Machine-learning estimates, not calculations

Within surrogate HSE06 hybrid DFT, a defect pair of a Ge dopant on a La site and a Ca dopant on an Al site in rhombohedral AlLaO3 is found to have a binding energy for E_F = E_v + E_g/2 (energy released on pairing) of 0.79 eV.
Within ML-estimated HSE06 hybrid DFT, a defect pair of a N interstitial and a Te dopant on a F site in cubic CaF2 (Fm-3m, No. 225) is found to have a binding energy for (Te_F–N_i)^3+ formed from Te_F^+ + N_i^2+ (energy released on pairing) of 1.1 eV.
Within surrogate HSE06 hybrid DFT, a defect pair of a vanadium interstitial and a Te dopant on an O site in o-HfO2 (Pca2_1, No. 29) is found to have a binding energy for (Te_O–vanadium_i)^2+ formed from Te_O^0 + vanadium_i^2+ (energy released on pairing) of 0.48 eV.
Sc on Zr's site next to interstitial F in HfZrO4 (Pc) (an ordered alloy) was studied in ML-HSE06 hybrid DFT (remark: shallow levels aren't counted), where its transition level ε(0/2−) measured down from the CBM equals 4.13 eV.
Within ML-predicted r2SCAN meta-GGA, vacancy-mediated Bi diffusion on the Si sublattice in orthorhombic NiSi (Pnma, No. 62) is found to have a migration barrier of 1.91 eV.
Within ML-estimated HSE06 hybrid DFT, Al on C's site next to F on C's site in C (Fd-3m) is found to have a binding energy for n-type limit, E_F = E_c (energy released on pairing) of 2.92 eV.
Within ML-HSE06 hybrid DFT, a defect pair of a substitutional N atom and a substitutional Mg atom in alpha-Ge is found to have a binding energy for p-type limit, E_F = E_v (energy released on pairing) of 1.89 eV.
Within ML-estimated r2SCAN meta-GGA, vacancy-mediated P diffusion on the N sublattice in wurtzite AlN (P6_3mc, No. 186) (3+ charge state) is found to have a migration barrier of 3.07 eV.
Vacancy-mediated Mo diffusion on the Zn sublattice in zincblende ZnTe (F-43m, No. 216) (neutral charge state) was studied in estimated r2SCAN meta-GGA, where its migration barrier equals 1.59 eV.
Within surrogate r2SCAN meta-GGA, vanadium migration by the vacancy mechanism in Ir (Fm-3m) (fcc, on Ir's site, paired with a vacancy of Ir) is found to have a migration barrier of 2.25 eV.
Within ML-HSE06 hybrid DFT, a defect pair of a Mn interstitial and a Ta dopant on a Ga site in ZB GaAs (remark: shallow levels aren't counted) is found to have a transition level ε(+/0) measured down from the CBM of 0.37 eV.
C diffusing interstitially in β-Si3N4 (P6_3/m, No. 176) (2+ charge state) was studied in estimated HSE06 hybrid DFT, where its migration barrier equals 1.13 eV.
Within estimated HSE06 hybrid DFT, Y on Zr's site next to interstitial O in monoclinic ZrO2 (P21/c) is found to have a binding energy for (Y_Zr–O_i)^3- formed from Y_Zr^- + O_i^2- (energy released on pairing) of -0.06 eV.
A defect pair of a Ca dopant on a B site and an As dopant on a B site in cubic BN was studied in surrogate HSE06 hybrid DFT (remark: shallow levels aren't counted), where its transition level ε(+/−) measured from the VBM equals 4.31 eV.
Be on Si's site next to Pd on Si's site in diamond cubic Si (Fd-3m) was studied in estimated HSE06 hybrid DFT (remark: shallow levels aren't counted), where its transition level ε(−/2−) measured from the VBM equals 1.09 eV.
Within ML-HSE06 hybrid DFT, a defect pair of an Al dopant on a Si site and an Ag dopant on a Si site in low quartz (SiO2) is found to have a binding energy for neutral pair from neutral constituents (energy released on pairing) of 1.29 eV.
Within ML-estimated r2SCAN meta-GGA, Zn migration by the vacancy mechanism in SiC (P63mc) (4H, on C's site, paired with a vacancy of C, charge +2) is found to have a migration barrier of 4.23 eV.
Within ML-estimated HSE06 hybrid DFT, a defect pair of an Y dopant on a Ga site and a F dopant on a N site in α-GaN is found to have a binding energy for (F_N–Y_Ga)^0 formed from F_N^0 + Y_Ga^0 (energy released on pairing) of 0.8 eV.
Within ML-predicted HSE06 hybrid DFT, a defect pair of a Fe dopant on a Si site and a B dopant on a Hf site in zircon-type HfSiO4 (remark: shallow levels aren't counted) is found to have a transition level ε(−/2−) measured from the VBM of 2.29 eV.
Within ML-HSE06 hybrid DFT, a defect pair of a Te dopant on an O site and a Sn dopant on an Al site in corundum (Al2O3) (remark: shallow levels aren't counted) is found to have a transition level ε(+/−) measured from the VBM of 5.69 eV.
A defect pair of a Re dopant on a Si site and a Lu dopant on a Si site in zircon (ZrSiO4) was studied in ML-predicted HSE06 hybrid DFT, where its binding energy for (Lu_Si–Re_Si)^2- formed from Lu_Si^- + Re_Si^- (energy released on pairing) equals -0.01 eV.
La on B's site next to Sr on B's site in cubic BAs (F-43m) was studied in surrogate HSE06 hybrid DFT (remark: shallow levels aren't counted), where its transition level ε(0/−) measured from the VBM equals 0.99 eV.
Within ML-r2SCAN meta-GGA, Br diffusing interstitially in zincblende GaSb (F-43m, No. 216) (1+ charge state) is found to have a migration barrier of 1.06 eV.
C diffusing interstitially in zincblende ZnSe (F-43m, No. 216) (2+ charge state) was studied in ML-estimated r2SCAN meta-GGA, where its migration barrier equals 0.83 eV.